Compound  Method  Remark  Result
amorphous Sn44In23Ga22Zn11 oxide  ML-r²SCAN+rVV10  a learned potential made the glass  ⟨CN_cation⟩ 5.43
Fm-3m Ni(110) on Fd-3m Ge(100)  ML-r²SCAN+rVV10  -  interface dipole potential -0.18 eV